Estimated by a model fitted to DFT

Diffusion of the Cl_O-V_O complex in tetragonal zirconium(IV) oxide (q=+3) was studied in ML-predicted r²SCAN, where its migration barrier equals 1.37 eV.
Ta diffusing interstitially in 3C-carborundum (q=+5) was studied in ML-estimated HSE06, where its migration barrier equals 3.23 eV.